1. Ga<sub>2</sub>AsP(110) contacted by Dy: ML-r²SCAN γ<sub>int</sub> -3.3 J/m2
2. amorphous Ca40Bi33Ti27 oxide: ML-r²SCAN (remark: a learned potential made the glass) low-frequency dielectric constant 20
3. a-Ge<sub>0.38</sub>B<sub>0.34</sub>Al<sub>0.22</sub>Zr<sub>0.06</sub>O<sub>1.72</sub>: ML-r²SCAN (remark: a learned potential made the glass) low-frequency dielectric constant 6.2
4. (0001) N<sub>27</sub>O<sub>9</sub>Zr<sub>32</sub> surface [P3m1, trigonal]: ML-r²SCAN γ<sub>surf</sub> 0.1 J/m2
5. (001) AuCuGa<sub>2</sub>Y surface [P4/nmm, tetragonal]: ML-RPBE H adsorption energy (RPBE) -0.2 eV
6. R-3m Ba3V2O8(01-12) on Fm-3m Cu(110), fit 4: ML-r2SCAN+rVV10 (remark: this method failed a lab check) work of separation per unit area 1.1 J/m2
7. CoO<sub>6</sub>Ta<sub>2</sub> [P4<sub>2</sub>/mnm, tetragonal], Co–Ta antisite pair, charge: 0: ML-r2SCAN+U formation energy of a pair of neighbouring anti-site defects 1.1 eV
8. SrBiO2Br [Cmcm], Tm on Bi's site: ML-r2SCAN with HSE06 band edges (remark: further charges may be stable; 4f levels left out) (+1/0) CTL above the VBM 0.5 eV
9. BrO<sub>12</sub>Sr<sub>5</sub>V<sub>3</sub> [P-1, triclinic]: ML-HSE06 optical dielectric constant 3.2
10. I-4 Ni3P(100) on Ia-3 La2O3(110): ML-r2SCAN+rVV10 with HSE06 band edges (remark: this method failed a lab check) Schottky barrier Φ<sub>n</sub> 1.9 eV
11. NbPt<sub>3</sub>Si [Ima2, orthorhombic], Nb–Si antisite pair, charge: 0: ML-r²SCAN formation energy of a pair of neighbouring anti-site defects 1.9 eV
12. ZrIrGe [Pnma]: ML-r²SCAN bulk elastic modulus 202 GPa
13. Sc2Sn5 [Pmmn]: ML-r²SCAN modulus of rigidity (G) 39 GPa
14. (102) trirutile LiO<sub>6</sub>TaW surface: ML-r²SCAN IP 7.7 eV
15. (10-12) H<sub>9</sub>Rb<sub>3</sub>Rh<sub>2</sub> surface [P6<sub>3</sub>/mmc, hexagonal], from the bulk band edges: ML-r²SCAN IP 4.3 eV
16. a-Sn<sub>0.96</sub>Ti<sub>0.04</sub>O<sub>2</sub>: ML-r²SCAN (remark: a learned potential made the glass) low-frequency dielectric constant 15
17. FePt<sub>2</sub>Sc [I4/mmm, tetragonal]: ML-r²SCAN free-carrier plasma frequency 5.1 eV
18. LuNiS<sub>2</sub> [R-3m, rhombohedral]: ML-r²SCAN bulk elastic modulus 83 GPa
19. β-Ga<sub>1.5</sub>In<sub>0.5</sub>O<sub>3</sub>/β-Al<sub>1.25</sub>In<sub>0.5</sub>Ga<sub>0.25</sub>O<sub>3</sub> heterojunction grown on β-AlGaO<sub>3</sub>(010): an ML model of a dielectric-dependent hybrid + SOC (remark: this method failed a lab check) barrier height for electrons going from β-In<sub>0.5</sub>Ga<sub>1.5</sub>O<sub>3</sub> to β-Al<sub>1.25</sub>In<sub>0.5</sub>Ga<sub>0.25</sub>O<sub>3</sub> 0.9 eV
20. Cu<sub>3</sub>FeP<sub>3</sub>V<sub>18</sub> [Fmm2, orthorhombic]: ML-r²SCAN formation enthalpy -0.3 eV atom⁻¹
21. C<sub>13</sub>H<sub>17</sub>NO<sub>4</sub> [P-1, triclinic]: ML-r²SCAN optical dielectric constant 2.7
22. AlP<sub>0.8125</sub>As<sub>0.1875</sub>/Ge heterojunction grown on AlAs<sub>0.1875</sub>P<sub>0.8125</sub>(001): ML-HSE06 + SOC (remark: this method failed a lab check) barrier height for holes going from AlAs<sub>0.1875</sub>P<sub>0.8125</sub> to Ge -1.8 eV
23. PdSbSr [Pnma, orthorhombic]: ML-HSE06 predicted E<sub>g</sub> 0.0 eV
24. Ca2Mg6Nb5C5 [P321], Ca and Mg on each other's sites, charge: 0: ML-r²SCAN formation energy of a pair of neighbouring anti-site defects 1.0 eV